Machine-learning estimates, not calculations

| Compound | Symmetry | System | Functional | Remark | Result |
|---|---|---|---|---|---|
| monoclinic hafnium oxide | P2$_{1}$/c | Be–F complex (Be$_{\mathrm{i}}$–F$_{\mathrm{i}}$) | ML-estimated HSE06 hybrid DFT | shallow levels aren't counted | transition level above valence band (+1/-1) 4.65 eV |
| 4H-silicon carbide | - | Ba–F complex (BaC–FC) | ML-predicted HSE06 hybrid DFT | shallow levels aren't counted | transition level above valence band (+3/+2) 0.68 eV |
| alpha-Al2O3 | R-3c | Zr on Al's site next to interstitial Cl | ML-predicted HSE06 hybrid DFT | shallow levels aren't counted | transition level above valence band (0/-1) 6.59 eV |